* CrNi on amorphous SiO2: ML-DFT-r2SCAN (remark: a learned potential made the glass; this method failed a lab check) effective work function (EWF) 4.30 eV
* amorphous zirconia–Ir3Os interface: ML-DFT-r2SCAN (remark: a learned potential made the glass; this method failed a lab check) effective work function (EWF) 4.74 eV
* amorphous alumina–crystalline FeNi interface: ML-DFT-r2SCAN (remark: a learned potential made the glass; this method failed a lab check) effective work function (EWF) 4.69 eV
* amorphous zirconia–WTi interface, interfacial oxygen 4.5 nm⁻²: ML-DFT-r2SCAN (remark: a learned potential made the glass; this method failed a lab check) effective work function (EWF) 3.82 eV
* amorphous silica–Nb3Au interface: ML-DFT-r2SCAN (remark: a learned potential made the glass; this method failed a lab check) effective work function (EWF) 4.15 eV
* amorphous zirconia–CuSr interface: ML-DFT-r2SCAN (remark: a learned potential made the glass; this method failed a lab check) effective work function (EWF) 3.56 eV
* amorphous alumina–Tc3V interface: ML-DFT-r2SCAN (remark: a learned potential made the glass; this method failed a lab check) effective work function (EWF) 4.17 eV
* amorphous hafnium oxide–trititanium aluminide interface, interfacial oxygen 2 nm⁻²: ML-DFT-r2SCAN (remark: a learned potential made the glass; this method failed a lab check) effective work function (EWF) 3.64 eV
* PbMg on amorphous ZrO2: ML-DFT-r2SCAN (remark: a learned potential made the glass; this method failed a lab check) effective work function (EWF) 3.56 eV
* amorphous hafnium oxide–W3V interface: ML-DFT-r2SCAN (remark: a learned potential made the glass; this method failed a lab check) effective work function (EWF) 3.83 eV
* amorphous hafnium oxide–Zn3Mn interface, interfacial oxygen 4.5 nm⁻²: ML-DFT-r2SCAN (remark: a learned potential made the glass; this method failed a lab check) effective work function (EWF) 4.40 eV
* Zr3In on amorphous Al2O3: ML-DFT-r2SCAN (remark: a learned potential made the glass; this method failed a lab check) effective work function (EWF) 3.73 eV
* amorphous hafnium silicate–crystalline NbZr interface: ML-DFT-r2SCAN (remark: a learned potential made the glass; this method failed a lab check) effective work function (EWF) 3.95 eV
* amorphous zirconia–Al3Si interface: ML-DFT-r2SCAN (remark: a learned potential made the glass; this method failed a lab check) effective work function (EWF) 3.67 eV
* amorphous zirconia–crystalline Ir3Ta interface: ML-DFT-r2SCAN (remark: a learned potential made the glass; this method failed a lab check) effective work function (EWF) 4.44 eV
* amorphous zirconia–crystalline Ca3Tc interface, interfacial oxygen 4.5 nm⁻²: ML-DFT-r2SCAN (remark: a learned potential made the glass; this method failed a lab check) effective work function (EWF) 3.47 eV
* crystalline CdRh on amorphous ZrO2: ML-DFT-r2SCAN (remark: a learned potential made the glass; this method failed a lab check) effective work function (EWF) 4.46 eV
* amorphous hafnium oxide–crystalline Ir3Hf interface: ML-DFT-r2SCAN (remark: a learned potential made the glass; this method failed a lab check) effective work function (EWF) 4.42 eV
* crystalline Ti3V on amorphous Al2O3 with 2 O/nm² between them: ML-DFT-r2SCAN (remark: a learned potential made the glass; this method failed a lab check) effective work function (EWF) 3.65 eV
* amorphous alumina–crystalline Al3TaN4 interface, interfacial oxygen 7 nm⁻²: ML-DFT-r2SCAN (remark: a learned potential made the glass; this method failed a lab check) effective work function (EWF) 4.63 eV
* amorphous alumina–MgW interface: ML-DFT-r2SCAN (remark: a learned potential made the glass; this method failed a lab check) effective work function (EWF) 3.39 eV
* amorphous alumina–crystalline W3HfC4 interface: ML-DFT-r2SCAN (remark: a learned potential made the glass; this method failed a lab check) effective work function (EWF) 3.96 eV
* amorphous silica–Au3Mn interface: ML-DFT-r2SCAN (remark: a learned potential made the glass; this method failed a lab check) effective work function (EWF) 4.63 eV
* amorphous silica–Mn3V interface: ML-DFT-r2SCAN (remark: a learned potential made the glass; this method failed a lab check) effective work function (EWF) 4.13 eV
* amorphous zirconia–Bi3Co interface: ML-DFT-r2SCAN (remark: a learned potential made the glass; this method failed a lab check) effective work function (EWF) 4.37 eV
* amorphous alumina–crystalline Ta3Sc interface, interfacial oxygen 2 nm⁻²: ML-DFT-r2SCAN (remark: a learned potential made the glass; this method failed a lab check) effective work function (EWF) 3.78 eV
* amorphous zirconia–CaSc interface: ML-DFT-r2SCAN (remark: a learned potential made the glass; this method failed a lab check) effective work function (EWF) 3.54 eV
* amorphous alumina–NiPb interface: ML-DFT-r2SCAN (remark: a learned potential made the glass; this method failed a lab check) effective work function (EWF) 4.15 eV
* amorphous alumina–Pt3Rh interface, interfacial oxygen 4.5 nm⁻²: ML-DFT-r2SCAN (remark: a learned potential made the glass; this method failed a lab check) effective work function (EWF) 6.21 eV
* amorphous alumina–cadmium interface: ML-DFT-r2SCAN (remark: a learned potential made the glass; this method failed a lab check) effective work function (EWF) 3.81 eV
* amorphous alumina–Pt3Sb interface, interfacial oxygen 2 nm⁻²: ML-DFT-r2SCAN (remark: a learned potential made the glass; this method failed a lab check) effective work function (EWF) 5.45 eV
* amorphous hafnium oxide–Zn3Ru interface: ML-DFT-r2SCAN (remark: a learned potential made the glass; this method failed a lab check) effective work function (EWF) 3.75 eV